Output of a DFT surrogate for real and hypothetical materials:

Task: estimate the ML model of a dielectric-dependent hybrid + SOC result for the Sr0.5Ca0.5Hf0.5Sn0.5O3/CaHf0.25Ti0.75O3 interface, (001) orientation, at the in-plane lattice constant of SrSnO3 (remark: this method failed a lab check).
Answer: conduction band offset ΔE_c (positive if lower in the first layer) -2.15 eV

Task: estimate the ML model of a dielectric-dependent hybrid + SOC result for BiSc0.5Lu0.5O3/Ba0.5Sr0.5HfO3 on PbZrO3(001) (remark: this method failed a lab check).
Answer: conduction band offset ΔE_c (positive if lower in the first layer) 1.36 eV

Task: estimate the ML model of a dielectric-dependent hybrid + SOC result for the β-Ga2O3/β-Al0.5In0.5GaO3 interface, (−201) orientation, at the in-plane lattice constant of β-Ga2O3 (remark: this method failed a lab check).
Answer: conduction band offset ΔE_c (positive if lower in the first layer) 0.11 eV

Task: estimate the ML model of a dielectric-dependent hybrid + SOC result for the β-Al1.5In0.5O3/β-Al0.5In0.25Ga1.25O3 interface, (001) orientation, at the in-plane lattice constant of β-Al0.5Ga1.5O3 (remark: this method failed a lab check).
Answer: conduction band offset ΔE_c (positive if lower in the first layer) -0.59 eV

Task: estimate the ML model of a dielectric-dependent hybrid + SOC result for AgNbO3/KNb0.25Sb0.75O3 on LaInO3(001) (remark: this method failed a lab check).
Answer: conduction band offset ΔE_c (positive if lower in the first layer) -0.65 eV

Q: What does an ML model of a dielectric-dependent hybrid + SOC give for SrTiO3/LaAl0.25In0.75O3 on NdScO3(001) (remark: this method failed a lab check)?
A: The conduction band offset ΔE_c (positive if lower in the first layer) is 1.82 eV.

Q: What does an ML model of a dielectric-dependent hybrid + SOC give for the Ba0.5Pb0.5HfO3/Ba0.5Sr0.5TiO3 interface, (001) orientation, at the in-plane lattice constant of SrTiO3 (remark: this method failed a lab check)?
A: The conduction band offset ΔE_c (positive if lower in the first layer) is -0.86 eV.

Task: estimate the ML model of a dielectric-dependent hybrid + SOC result for SrZr0.75Ti0.25O3/BiScO3 on Ba0.5Pb0.5SnO3(001) (remark: this method failed a lab check).
Answer: conduction band offset ΔE_c (positive if lower in the first layer) -0.31 eV

Q: What does an ML model of a dielectric-dependent hybrid + SOC give for the BaSnO3/PbSn0.5Ti0.5O3 interface, (001) orientation, at the in-plane lattice constant of AgNbO3 (remark: this method failed a lab check)?
A: The conduction band offset ΔE_c (positive if lower in the first layer) is 0.97 eV.

Q: What does an ML model of a dielectric-dependent hybrid + SOC give for the Ba0.5Pb0.5Hf0.25Ti0.75O3/K0.5Ag0.5NbO3 interface, (001) orientation, at the in-plane lattice constant of LaScO3 (remark: this method failed a lab check)?
A: The conduction band offset ΔE_c (positive if lower in the first layer) is -0.33 eV.

Task: estimate the ML model of a dielectric-dependent hybrid + SOC result for PbSnO3/NaTaO3 on LaInO3(001) (remark: this method failed a lab check).
Answer: conduction band offset ΔE_c (positive if lower in the first layer) 0.31 eV

Task: estimate the ML model of a dielectric-dependent hybrid + SOC result for LaAl0.75Sc0.25O3/CaSnO3 on SrTi0.25Ge0.75O3(001) (remark: this method failed a lab check).
Answer: conduction band offset ΔE_c (positive if lower in the first layer) -1.56 eV

Q: What does an ML model of a dielectric-dependent hybrid + SOC give for the β-Al1.5In0.25Ga0.25O3/β-Al0.75Ga1.25O3 interface, (−201) orientation, at the in-plane lattice constant of β-Al1.25Ga0.75O3 (remark: this method failed a lab check)?
A: The conduction band offset ΔE_c (positive if lower in the first layer) is -0.36 eV.

Task: estimate the ML model of a dielectric-dependent hybrid + SOC result for the β-AlGaO3/β-Al0.5In0.25Ga1.25O3 interface, (001) orientation, at the in-plane lattice constant of β-Al1.25Ga0.75O3 (remark: this method failed a lab check).
Answer: conduction band offset ΔE_c (positive if lower in the first layer) -0.86 eV

Task: estimate the ML model of a dielectric-dependent hybrid + SOC result for the CaSnO3/Sr0.5Pb0.5ZrO3 interface, (001) orientation, at the in-plane lattice constant of BiIn0.75Lu0.25O3 (remark: this method failed a lab check).
Answer: conduction band offset ΔE_c (positive if lower in the first layer) 1.35 eV

Task: estimate the ML model of a dielectric-dependent hybrid + SOC result for the β-Ga2O3/β-Al1.5In0.5O3 interface, (001) orientation, at the in-plane lattice constant of β-Al0.75Ga1.25O3 (remark: this method failed a lab check).
Answer: conduction band offset ΔE_c (positive if lower in the first layer) 0.76 eV